# Surrogate-model predictions for known or invented materials (not first-principles results)

compound & symmetry & system & functional & remark & result \\
\hline
Nd3Si6N11 & P4bm & iron incorporated on the silicon sublattice (Fe_Si) & an ML model of the study of a defect (r2SCAN, against HSE06's band edges, with one trapped carrier's self-interaction removed) & further charges may be stable & E_form (mid-gap Fermi level, growth conditions favoring the defect) 1.60 eV \\
NbRaSbO6 & P-31c & zirconium incorporated on the niobium sublattice (Zr_Nb), at the chemical potential limit most favorable to the defect & ML-r2SCAN with HSE06 band edges & further charges may be stable & formation energy for EF in the middle of the band gap 0.46 eV \\
MgCu2SiSe3S & Cm & nitrogen incorporated on the sulfur sublattice (N_S), at the chemical potential limit most favorable to the defect & ML-r2SCAN with HSE06 band edges & further charges may be stable & formation energy for EF in the middle of the band gap 1.98 eV \\
MnMg3Te4 & P-43m & interstitial tellurium (Te_i), at the chemical potential limit most favorable to the defect & ML-r2SCAN+rVV10 with HSE06 band edges & further charges may be stable & formation energy for EF in the middle of the band gap 1.63 eV \\
RhPr3Te4 & R3m & fluorine incorporated on the tellurium sublattice (F_Te), at the chemical potential limit most favorable to the defect & ML-r2SCAN with HSE06 band edges & further charges may be stable & formation energy for EF in the middle of the band gap 1.72 eV \\
Ta3YN6 & P21/m & interstitial nickel (Ni_i) & an ML model of the study of a defect (r2SCAN, against HSE06's band edges) & further charges may be stable & E_form (mid-gap Fermi level, growth conditions favoring the defect) 1.22 eV \\
Ga4GeTe3Se3 & R3m & arsenic incorporated on the germanium sublattice (As_Ge) & an ML model of the study of a defect (r2SCAN, against HSE06's band edges) & further charges may be stable & E_form (mid-gap Fermi level, growth conditions favoring the defect) 0.92 eV \\
GaNi2KO6 & P-31m & cobalt incorporated on the nickel sublattice (Co_Ni) & an ML model of the study of a defect (r2SCAN, against HSE06's band edges) & further charges may be stable & E_form (mid-gap Fermi level, growth conditions favoring the defect) 0.60 eV \\
InAsO4 & Cmcm & interstitial indium (In_i), at the chemical potential limit most favorable to the defect & ML-r2SCAN with HSE06 band edges & further charges may be stable & formation energy for EF in the middle of the band gap 0.11 eV \\
Ca3Ac2Zn9O15 & I-4 & Cl on O's site, in the growth that favours it most & ML-r2SCAN with HSE06 band edges & further charges may be stable & formation energy for EF in the middle of the band gap 0.12 eV \\
MgCN2 & R-3m & interstitial sodium (Na_i), at the chemical potential limit most favorable to the defect & ML-r2SCAN with HSE06 band edges & further charges may be stable & formation energy for EF in the middle of the band gap 2.15 eV \\
LuTlTe2 & R-3m & iodine incorporated on the tellurium sublattice (I_Te), at the chemical potential limit most favorable to the defect & ML-r2SCAN+rVV10 with HSE06 band edges & further charges may be stable & formation energy for EF in the middle of the band gap 1.19 eV \\